Machine-learning estimates, not calculations

GaP (F-43m), Se in interstitial configuration, q = 0, zinc-blende by ML-predicted HSE06 => migration energy 0.99 eV
Ga2O3 (C2/m), -2 state of interstitially diffusing C, β-phase by estimated r2SCAN => migration energy 1.48 eV
GeO2, +4 state of the W interstitial, rutile by estimated HSE06 => kinetic barrier to long-range diffusion 2.14 eV
MgO, +1 state of B interstitial, rock-salt by ML-r2SCAN => migration barrier 2.22 eV